| Crystal | Space group | Theory | Cohesive energy with spin-orbit coupling [eV/atom] |
|---|---|---|---|
| Ta10Mo3 | No. 193 | ML-DFT-r2SCAN | 7.18 |
| C30H25BBr3N6Tl | No. 146 | ML-r²SCAN+rVV10 | 5.06 |
| Ba3MgBi3 | No. 176 | ML-r²SCAN+rVV10 | 3.05 |
| HfTiAg4 | No. 47 | ML-DFT-r2SCAN | 3.73 |
| Eu3Ge2 | No. 51 | ML-DFT-r2SCAN | 3.57 |
| K3WO3N | No. 31 | ML-DFT-r2SCAN | 4.77 |
| Sc2Cu3Ir | No. 166 | ML-DFT-r2SCAN | 4.85 |
| LaInCu2Ni5Pd2 | Imm2 | ML-DFT-r2SCAN | 4.31 |
| Ti6CuSb2 | No. 189 | ML-DFT-r2SCAN | 4.47 |
| Ag2TiSe3 | No. 36 | ML-r²SCAN+rVV10 | 3.78 |
| Al16ZnFe12Ni3 | No. 164 | ML-DFT-r2SCAN | 4.22 |
| BaCr3Fe2Se4S3 | No. 6 | ML-DFT-r2SCAN | 4.07 |
| Ca2Al2VAu8 | No. 7 | ML-DFT-r2SCAN | 3.98 |
| HfAg6Ge5 | Immm | ML-DFT-r2SCAN | 3.41 |
| La2MgPd4Sb3 | No. 115 | ML-DFT-r2SCAN | 4.32 |
| MnBi2S4 | Pnma | ML-DFT-r2SCAN | 3.15 |